# Machine-learning estimates for known or invented materials

With ML-r2SCAN+rVV10, we obtain for orthorhombic MnCdGa₂P₂S₂ (Pca2₁) (temperature: 300) a direction-averaged phonon thermal conductivity of the isotopically pure crystal at 300 K from the Boltzmann transport equation with r2SCAN of 11 W/(m K).
With ML-r2SCAN, we obtain for Tl$_6$ZnSi$_8$O$_{20}$ (#225) (at 300 K) a k$_L$ (no isotope scattering) of 0.7 W/(m K).
Calculations on LaCuSnSe$_2$S (#63) with ML-r2SCAN+rVV10 yield a direction-averaged phonon thermal conductivity of the isotopically pure crystal at 300 K from the Boltzmann transport equation with r2SCAN of 0.9 W/(m K).
With ML-r2SCAN+rVV10, we obtain for C9H3DyO6 (P4322) (at 300 K) a k$_L$ (no isotope scattering) of 1.8 W/(m K).